Estimated by a model fitted to DFT

{"compound": "theta-Al2O3", "space_group": "C2/m", "system": "substitutional Y on the Al sublattice beside Ga substituting for Al", "method": "estimated HSE06", "remark": "shallow levels aren't counted", "charge transition level (+1/0) below the conduction band minimum [eV]": 6.3}